A fitted model's guesses for known or invented materials (not simulated directly)

Q: What does ML-r²SCAN give for Ba3Rh2B4 (barium rhodium boride) (space group C2/m)?
A: The states at the Fermi level is 0.413 per eV per atom.

Task: estimate the ML-r²SCAN result for Ag4InMgCaSr (space group R-3m).
Answer: states at the Fermi level 0.462 per eV per atom

Q: What does ML-r²SCAN give for intermetallic MnPd4Au (space group P42/mnm)?
A: The states at the Fermi level is 0.472 per eV per atom.

Q: What does ML-r²SCAN give for Cu2Fe3O9 (copper iron oxide) (space group I23)?
A: The states at the Fermi level is 0.279 per eV per atom.

Task: estimate the ML-r²SCAN result for intermetallic Hf3Mn2Au (space group P4/mmm).
Answer: states at the Fermi level 0.77 per eV per atom

Q: What does ML-r2SCAN+rVV10 give for La5Si2Te2 (space group Cmce)?
A: The states at the Fermi level is 0.75 per eV per atom.

Task: estimate the ML-r²SCAN result for GeSn (space group Pnma).
Answer: states at the Fermi level 0.0362 per eV per atom

Q: What does ML-r²SCAN give for Mg3Ni2Pd (space group P4/mmm)?
A: The states at the Fermi level is 0.334 per eV per atom.

Q: What does ML-r²SCAN give for intermetallic La4In13 (space group Cmmm)?
A: The states at the Fermi level is 0.455 per eV per atom.

Q: What does ML-r²SCAN give for Y5Al3 (space group P63/mcm)?
A: The states at the Fermi level is 1.12 per eV per atom.

Task: estimate the ML-r²SCAN result for Ca8In5Ga5As2 (calcium indium gallium arsenide) (space group P21/m).
Answer: states at the Fermi level 0.204 per eV per atom

Task: estimate the ML-r2SCAN+rVV10 result for In3S2Se2 (space group P-42m).
Answer: states at the Fermi level 0.241 per eV per atom